Rough figures, taken from calculations and perturbed at random.

Next is boron hopping between interstitial positions in hexagonal beryllium monoxide (BeO) (P6₃mc, wurtzite, singly negative), where approximate r2SCAN puts the upper-bound estimate of the three-dimensional migration energy barrier at 0.9 eV.
With approximate r2SCAN, the lowest total energy found for defects 4.91 Å apart minus that of the nearest pair in the +2 charge state for Ti on Zr's site next to a vacancy of O in monoclinic ZrO2 (P21/c) is about 0.4 eV.
For silicon hopping between interstitial positions in tetragonal tin(IV) oxide (SnO₂) (P4₂/mnm, rutile, net charge +4) (remark: In r2SCAN a form with the displaced host atom further from the guest, or the host further rearranged, lies up to 0.2 eV below the lowest compact form), approximate r2SCAN gives the migration barrier E_m in the [0 0 1] direction as about 0.5 eV.
The approximate r2SCAN result for the upper-bound estimate of the three-dimensional migration energy barrier of silver hopping between interstitial positions in tetragonal tin(IV) oxide (SnO₂) (P4₂/mnm, rutile, singly positive) is 1.61 eV.
Our approximate r2SCAN estimate of the upper-bound estimate of the three-dimensional migration energy barrier for sulfur hopping between interstitial positions in hexagonal tungsten(IV) selenide (WSe₂) (P6₃/mmc, bulk 2H, net charge 0) is 3.11 eV.
Next is a Σ17(334) grain boundary in Mo with S substituted at the loose site and C at the tight site, where approximate r2SCAN puts the segregation energy per defect at about -1.35 eV.
System: In0.25Al0.75As/In0.4375Al0.4375Ga0.125As0.3125P0.6875 on InP(110); functional: approximate HSE06 + SOC; CBM of In₀.₄₃₇₅Al₀.₄₃₇₅Ga₀.₁₂₅As₀.₃₁₂₅P₀.₆₈₇₅ relative to In₀.₂₅Al₀.₇₅As: about -0.2 eV.
Our approximate r2SCAN estimate of the pairing energy (energy cost of separating the pair) for (Sr_Hf–Ta_Hf)′′′′′ from Sr_Hf′′ + Ta_Hf′′′ for the strontium-tantalum pair (Sr_Hf–Ta_Hf) in monoclinic ordered Hf₀.₅Zr₀.₅O₂ (Pc, chemically ordered alloy) (remark: some electrons of Sr_Hf–Ta_Hf(-5) may be the host's own; Sr_Hf–Ta_Hf(-5) may not be converged; some electrons of Ta_Hf(-3) may be the host's own) is -0.9 eV.
Property: solute energy difference (germanium interior minus silicon interior); system: F as an interstitial at the interface of Ge on Si(001) (1.69×10¹⁴ per cm²); approximate r2SCAN value: 0.00 eV.
The CBM of In₀.₇₅Al₀.₂₅As₀.₈₁₂₅P₀.₁₈₇₅ relative to In₀.₆₂₅Al₀.₂₅Ga₀.₁₂₅P for the In₀.₆₂₅Al₀.₂₅Ga₀.₁₂₅P/In₀.₇₅Al₀.₂₅As₀.₈₁₂₅P₀.₁₈₇₅ heterojunction, coherently strained to (001)-oriented InP, according to approximate HSE06 + SOC, is about -0.39 eV.
The unrelaxed W_ad that approximate r2SCAN assigns to the SiO₂–AlPb interface (remark: a learned potential made the glass) is about 0.37 J m-2.
When the germanium-vacancy pair (Ge_Ga–Va_O) in monoclinic gallium sesquioxide is treated with approximate HSE06, the metastable trap depth E_c − E_t (+2/+1) is 2.45 eV.
When molybdenum hopping between interstitial positions in rhombohedral lanthanum aluminium oxide (LaAlO₃) (R3̄c, rhombohedral, doubly positive, unpaired electrons: 4) (remark: If the spin changes on the way, to 2 unpaired electrons, the barrier in r2SCAN could be as low as 0.89 eV; If the spin changes on the way, to 2 unpaired electrons, the barrier in HSE06 could be as low as 0.89 eV; If the spin changes on the way, to 0 unpaired electrons, the barrier in r2SCAN in the smaller cell could be as low as 1.03 eV; In r2SCAN, in the smaller cell, this record's own spin lies at only 1.24 eV at the highest saddle of the path with 0 unpaired electrons) is treated with approximate HSE06, the three-dimensional migration energy is 1.95 eV.
With the approximate HSE06 functional, the pairing energy (energy cost of separating the pair) for neutral defects for the carbon-niobium pair (C_O–Nb_Zr) in monoclinic zirconium(IV) oxide (P2₁/c) works out to about 1.9 eV.
